Formula	Theory	Remark	Estimated Tauc optical gap [eV]
amorphous Si₀.₉₄Al₀.₀₆O₀.₄₀₆N₁.₀₄₃	ML-r2SCAN with HSE06's shift	a learned potential made the glass; this method failed a lab check	4.87
amorphous Hf56B44 oxide	ML-r2SCAN with HSE06's shift	a learned potential made the glass; this method failed a lab check	5.84
amorphous In₂₉S₉Se₆₂	ML-r2SCAN with HSE06's shift	a learned potential made the glass; this method failed a lab check	1.41
amorphous 26.4In₂O₃–37.5GeO₂–12.5Ga₂O₃–23.6HfO₂ (mol%)	ML-r2SCAN with HSE06's shift	a learned potential made the glass; this method failed a lab check	3.30
amorphous As₃₈Ge₁₈Te₄₄	ML-r2SCAN with HSE06's shift	a learned potential made the glass; this method failed a lab check	0.68
amorphous 80.9GeO₂–9.3Nb₂O₅–9.8ZnO (mol%)	ML-r2SCAN with HSE06's shift	a learned potential made the glass; this method failed a lab check	4.73
amorphous Si69Mg21B10 oxynitride with 21% N	ML-r2SCAN with HSE06's shift	a learned potential made the glass; this method failed a lab check	5.74
amorphous Si₀.₃₅B₀.₂₈Al₀.₂₄Pb₀.₁₃O₀.₇₃₉N₀.₅₈₁	ML-r2SCAN with HSE06's shift	a learned potential made the glass; this method failed a lab check	4.13